- SrHf0.5Sn0.5O3/SrTiO3 on Sr0.5Pb0.5HfO3(001): an ML model of a dielectric-dependent hybrid + SOC (remark: this method failed a lab check) valence band lineup (SrHf0.5Sn0.5O3 measured from SrTiO3) -1.05 eV
- (1 1 0)-oriented tetragonal ordered Mg0.5Hg0.5O surface (I-42d), from the bulk band edges: ML-r2SCAN meta-GGA ionisation energy 5.94 eV